A fitted model's guesses for possibly hypothetical materials (not simulated directly):

Within ML-HSE06, amorphous Sb–Se (26 at.% Sb and 74 at.% Se) (remark: a learned potential made the glass) is found to have a predicted band gap excluding tail states of 1.4 eV.